According to ML-r2SCAN, La2Zn3Ga4Al(100) (space group P-4m2) has an adsorption energy E_ads of O at the r2SCAN level of -2.04 eV.